According to ML-DFT-r2SCAN, the (130) face of GeTiNb₄O₈Cl₄ (C2/m) has a valence band maximum below the vacuum level of 5.1 eV.
According to ML-DFT-r2SCAN, a neutral Sc vacancy in Sc2PtSi (P63/mmc) (Sc-rich) has a defect formation enthalpy ΔHf of 2.8 eV.
At the ML-DFT-r2SCAN level, a dilute Y impurity in face-centered cubic Rh shows a dissolution energy from the elemental solute of -1.1 eV.
At the ML-r²SCAN+rVV10 level, BL TcTe₃ (remark: this method failed a lab check) shows a work of separation of 0.40 J/m^2.
According to ML-DFT-r2SCAN, the (120) face of MoPt₂Zr₃ (Pmc2₁) has a WF of 3.8 eV.
According to ML-r²SCAN+rVV10 with HSE06 band edges, F-43m BeTe(110) on I41/a HfGeO4(001) has a VBO (BeTe relative to HfGeO₄) of 4.3 eV.
According to ML-r²SCAN with HSE06 band edges, Ni₂In₃ in contact with Si(111), with interfacial Au (remark: this method failed a lab check) has a φBn of 0.6 eV.
At the ML-r²SCAN+rVV10 level, Pt(111) bonded to rock salt-type BaO(001) (remark: this method failed a lab check) shows a work of separation of 1.2 J/m^2.
At the ML-r²SCAN+rVV10 level, the NiSi₂(111)/single-layer WS₂ junction shows a work per unit area to rigidly separate the interface of 0.3 J/m^2.
At the ML-r²SCAN+rVV10 level, SrLa₂CoO₆ (C2/m) shows a hole eff. mass of 4 m₀.
According to ML-DFT-r2SCAN, the (105) face of Sr₄MgS₅ (Immm) has a surface energy per unit area of 0.4 J/m^2.
According to ML-r²SCAN+rVV10 with HSE06 band edges, the Ag(111)/single-layer Bi₂Te₃ junction (remark: this method failed a lab check) has a φBn of -0.8 eV.